A fitted model's guesses for possibly hypothetical materials (not first-principles results)

Compound & Functional & Remark & Result \\
\hline
a-HfO$_2$/crystalline NiW interface, with 7 interfacial O atoms per nm² & ML-r²SCAN & a learned potential made the glass; this method failed a lab check & effective work function 4.76 eV \\
Pb(111)/IrSi(011) stack & ML-r2SCAN+rVV10 & this method failed a lab check & work of separation 1.55 J/m² \\